ML-DFT-PBEsol gives AgMg4Ca5 in P4/mmm, no. 123 a shear modulus of 14.7 GPa. ML-r2SCAN+rVV10 predicts that PdTe2 (0001) [P-3m1] deposited on Ni3P (101) [I-4], coincidence cell 2 (remark: this method failed a lab check) has a work of separation of 1.90 J/m². ML-r2SCAN+rVV10 gives Zr2N2Se in P63/mmc, no. 194 a mean lattice thermal conductivity with one isotope of each element at 300 K by the Boltzmann equation in r2SCAN of 21.4 W/(m K). ML-DFT-r2SCAN gives the AlGaAs2 (001)–Nb3Au2 interface an interface energy of 0.64 J/m². ML-r2SCAN and r2SCAN+rVV10 predicts that PtCs2Se2 in Immm, no. 71 has an electronic permittivity of 5.64. ML-DFT-r2SCAN predicts that Al3DyPbSi3O13 in C2, no. 5 has a shear modulus of 56 GPa. ML-r2SCAN+rVV10 gives Bi5Y3O8Br8 in Cmm2, no. 35 a predicted band gap of 2.96 eV. ML-r2SCAN+rVV10 gives Mg3P2 (100) [Ia-3] deposited on Ir (110) [Fm-3m] (remark: this method failed a lab check) a work of separation of 3.54 J/m². ML-r2SCAN+rVV10 with HSE06 band edges gives Y2Si2O7 (111) covered by Ir (001) an electron barrier of 2.97 eV. ML-r2SCAN+rVV10 predicts that Ba3Ge4Se in Pnma, no. 62 has a shear modulus of 17.3 GPa. ML-r2SCAN+rVV10 with HSE06 band edges gives P42/mnm TiO2(100) on Fm-3m KCl(100) a valence offset (film less substrate) of -0.45 eV. ML-r2SCAN with HSE06 band edges gives VRh3 on InGaAs2(110) (remark: this method failed a lab check) an electron barrier of -0.04 eV. ML-r2SCAN+U predicts that Mg7TiCu15O32H in P1, no. 1 has a bulk modulus of 124 GPa. ML-DFT-r2SCAN predicts that NiMg3Sc3Ge2 in P-62m, no. 189 has a formation energy of -0.56 eV/atom. ML-r2SCAN+rVV10 gives C8H24O4P2S in P42/nmc a formation energy of -0.42 eV/atom. ML-DFT-HSE06 gives Pb2Mo2Al2Ca3Cl2O13 in R3, no. 146 an electronic permittivity of 3.68. ML-r2SCAN+rVV10 predicts that melt-quenched amorphous gallium tin tantalum germanium oxide (Ga0.51Sn0.29Ta0.17Ge0.03O1.83) (remark: a learned potential made the glass) has a density of 6.24 g/cm³. ML-r2SCAN+rVV10 predicts that Cs2HgSiSe4 in I-42m (remark: without LO-TO splitting) has a highest zone-center phonon frequency of 423 cm-1. ML-DFT-r2SCAN predicts that PaHS2 in R3m, no. 160 has a hole mass of 1.31 m_e. ML-DFT-r2SCAN predicts that Pt6RhRu in C2/m, no. 12 has a plasma frequency of 5.16 eV. ML-DFT-r2SCAN predicts that amorphous Ca64Ti26Mg10 (remark: a learned potential made the glass) has a density of 2.05 g/cm³. ML-r2SCAN with HSE06's shift predicts that melt-quenched amorphous SiZrON (25.3 at.% Si, 12.5 at.% Zr, 35.5 at.% O and 26.7 at.% N) (remark: a learned potential made the glass; this method failed a lab check) has a predicted Tauc gap of 3.79 eV. ML-DFT-HSE06 predicts that a cobalt dopant on a gold site in Au2MgSiN4 in I-42m, no. 121 (remark: further charges may be stable) has a transition level above valence band (0/-1) of 1.46 eV. ML-DFT-r2SCAN gives amorphous SiO2/HfO2 with an oxide layer of 50% Cs and 50% Na (remark: a learned potential made the glass; this method failed a lab check; the HfO2 is largely crystalline) a threshold shift of -2.055 V. ML-r2SCAN+rVV10 with HSE06 band edges predicts that P63/mmc Ti3Al(10-10) on C2/c LuNbO4(110) (remark: this method failed a lab check) has an electron barrier of 0.80 eV. ML-HSE06 + spin-orbit coupling predicts that Al0.1875Ga0.8125N/In0.25Al0.3125Ga0.4375N on GaN(0001) (remark: this method failed a lab check) has a hole barrier from the first layer into the second of -0.19 eV. ML-r2SCAN+rVV10 with HSE06 band edges gives I4/mcm Zr2Si(001) on Fm-3m SrTe(100) (remark: this method failed a lab check) an electron barrier of 0.09 eV. ML-DFT-HSE06 predicts that Co3Fe2S5 in P-43m, no. 215 has an electronic permittivity of 7.69. ML-r2SCAN+U predicts that CuGd3O6 in Amm2, no. 38 has a mean electron effective mass of 1.55 m_e. ML-DFT-HSE06 gives In5ScCd2O10Cl2 in I212121, no. 24 a predicted band gap of 2.78 eV. ML-r2SCAN+rVV10 predicts that the (210) CaLiNaI4 surface in Pnma, no. 62 (from the bulk band edges) has an ionization energy of 6.59 eV. ML-r2SCAN on a learned potential's paths gives Mo migration by the interstitial mechanism in HfTi3Mo12 in P4 (path: the easiest) a migration barrier of 0.28 eV.